Surrogate-model predictions

crystal & symmetry & case & functional & remark & result \\
\hline
HfZrO4 & Pc & complex of Li replacing a Zr atom and a W atom occupying a Hf site, an ordered alloy & ML-HSE06 & shallow levels aren't counted & transition level above valence band (-5/-6) 5.42 eV \\
C-type Y2O3 & - & Mg_Y-C_i complex & ML-predicted HSE06 & shallow levels aren't counted & ε(+3/+1) above the valence band maximum 2.72 eV \\
monoclinic ZrO2 & - & sodium replacing a zirconium atom next to a nickel atom at an interstitial site & ML-predicted HSE06 & shallow levels aren't counted & +1/0 charge-state transition energy above the VBM 1.08 eV \\
β-Ga2O3 & C2/m & substitutional Mo on the Ga sublattice next to a Ga vacancy & ML-estimated HSE06 & shallow levels aren't counted & ε(+1/0) − E_V 1.22 eV \\
wurtzite GaN & P63mc & Mn on the Ga sublattice adjacent to S occupying one N site & ML-HSE06 & shallow levels aren't counted & ε(+2/+1) above the valence band maximum 0.26 eV \\
α-quartz SiO2 & P3221 & 1NN complex of As occupying one Si site with the Re_Si substitutional defect & ML-HSE06 & shallow levels aren't counted & position of the +2/+1 level above the VBM 3.01 eV \\
baddeleyite-type HfO2 & - & N_O-Co_i complex & estimated HSE06 & shallow levels aren't counted & thermodynamic charge transition level (+6/+5) from the valence band 0.77 eV \\
zinc-blende GaSb & - & complex of tellurium in place of one antimony atom and a manganese interstitial & estimated HSE06 & shallow levels aren't counted & ε(+1/0) referenced to the valence band edge 0.66 eV \\
zinc-blende InP & - & first-neighbour pair formed by Ga on the In sublattice and As substituting for In & ML-estimated HSE06 & shallow levels aren't counted & ε(+2/+1) − E_V 0.61 eV \\
crystalline InGaZnO4, with Ga and Zn ordered in rows & - & B on Ga's site next to a vacancy of Ga & surrogate HSE06 & shallow levels aren't counted & thermodynamic -2/-3 level above the valence band 1.82 eV \\
α-Al2O3 & - & nearest-neighbour pair of the S_O substitutional defect and the F-on-O substitution & ML-HSE06 & shallow levels aren't counted & energy of the +5/+3 transition above the valence band top 0.21 eV \\
wurtzite AlN & - & complex of Sr in place of one Al atom and a H interstitial & ML-predicted HSE06 & shallow levels aren't counted & ε(0/-2) − E_V 4.19 eV \\
bulk hexagonal BN & - & Ta_B-V_B pair & ML-HSE06 & shallow levels aren't counted & ε(-1/-2) above the valence band maximum 4.69 eV \\
rhombohedral LaAlO3 & - & Y substituting for Al directly beside C on the La sublattice & ML-HSE06 & shallow levels aren't counted & +2/+1 ionization level above the VBM 0.55 eV \\
ZB GaAs & - & 1NN complex of the Be_Ga substitutional defect with interstitial Mn & ML-HSE06 & shallow levels aren't counted & ε(+1/0) above the valence band maximum 0.69 eV \\
silicon & - & Cl occupying one Si site adjacent to C on the Si sublattice & ML-estimated HSE06 & shallow levels aren't counted & position of the 0/-1 level above the VBM 1.08 eV \\
wurtzite BeO & - & boron atom occupying a beryllium site paired with germanium substituting for beryllium & ML-predicted HSE06 & shallow levels aren't counted & ε(-4/-5) referenced to the valence band edge 9.05 eV \\
MgO & Fm-3m & C_O-Mg_i pair & estimated HSE06 & shallow levels aren't counted & thermodynamic +8/+6 level above the valence band 0.42 eV \\
diamond-cubic Ge & Fd-3m & C_i-Li_i complex & surrogate HSE06 & shallow levels aren't counted & +1/0 level, VBM-referenced 0.37 eV \\
hafnon, HfSiO4 & - & nearest-neighbour pair of As occupying one Si site and the Hf monovacancy & surrogate HSE06 & shallow levels aren't counted & ε(+1/-1) − E_V 1.45 eV \\
CuAu-I ordered InGaAs2 & P-4m2 & Nb-on-Ga substitution with Fe substituting for In as its nearest neighbour, an ordered alloy & ML-estimated HSE06 & shallow levels aren't counted & +1/-1 level relative to the VBM 0.58 eV \\
4H-SiC & P63mc & complex of Bi in place of one Si atom and substitutional Cl on the C sublattice & ML-predicted HSE06 & shallow levels aren't counted & transition level above valence band (0/-1) 2.82 eV \\
c-In2O3 & - & substitutional Sn on the In site and the Be_In substitutional defect on neighbouring sites & ML-estimated HSE06 & shallow levels aren't counted & +1/0 level relative to the VBM 0.86 eV \\
cubic diamond (C) & - & Se_C substitution beside substitutional arsenic on the carbon sublattice & surrogate HSE06 & shallow levels aren't counted & transition level above valence band (+1/0) 3.53 eV \\